Values estimated by a neural network for real and hypothetical materials (not calculations):

## HgSi7Sb10 (P1)
ML-r²SCAN results
static permittivity: 18.7

## Cs₃GeIn₂O₁₂Se (C2)
ML-r²SCAN results
hole mass: 16.2 m_e

## BiOsSe (P2₁/c), (110) surface plane
ML-r2SCAN+rVV10 results
surface energy: 1.30 J/m²

## Mo(110) on LiYF₄(101)
ML-r2SCAN+rVV10 with HSE06 band edges results
electron barrier: 3.72 eV

## Ba₂Cu₂DyGaO₇ (Ima2)
ML-r2SCAN+U results
energy of formation: -2.41 eV per atom

## a-Al₂O₃ with a crystalline Ni₃Pt overlayer, interfacial oxygen 4.5 nm⁻²
ML-r²SCAN results
remark: a learned potential made the glass; this method failed a lab check
effective work function: 5.97 eV

## GaAs/In0.25Al0.75As0.3125Sb0.6875 on InP(110)
ML-HSE06 + spin-orbit coupling results
remark: this method failed a lab check
hole barrier from the first layer into the second: -0.27 eV

## 1L-HfSe₂ in contact with Ir(111)
ML-r2SCAN+rVV10 results
unrelaxed work of separation: 1.15 J/m²

## Ba₂O₄Zr (Fddd), fluorine incorporated on the oxygen sublattice (F_{O})
ML-HSE06 results
remark: further charges may be stable
transition level above valence band (+1/0): 4.58 eV

## N₃Na₂S₆Zr₆ (P3̄1m)
ML-r²SCAN results
estimated band gap: 0.00 eV

## S₈Sb₅Sc₃Se₄ (C2/c)
ML-G0W0 with spin-orbit coupling results
estimated band gap: 1.67 eV

## 1L-GaS in contact with VTe₂
ML-r2SCAN+rVV10 with HSE06 band edges results
remark: this method failed a lab check
electron barrier: 1.23 eV

## C₈H₂₀N₆NiS₂ (P1̄)
ML-r2SCAN+rVV10 results
bulk modulus: 13.1 GPa

## ordered Na₂.₅Li₀.₅AgF₈ (R3̄), (112̄0) surface plane, from the bulk band edges
ML-HSE06 results
ionization potential: 10.04 eV

## P₁₀Si₇Sr (P1), bismuth incorporated on the strontium sublattice (Bi_{Sr}), at the allowed chemical potentials that minimize its formation energy
ML-r2SCAN with HSE06 band edges results
remark: further charges may be stable
formation energy with Fermi level in mid gap: 0.79 eV

## CdSnAsP (I212121), Ti on Sn's site, in the growth that favours it most
ML-r2SCAN+rVV10 with HSE06 band edges results
remark: further charges may be stable
formation energy with Fermi level in mid gap: 1.47 eV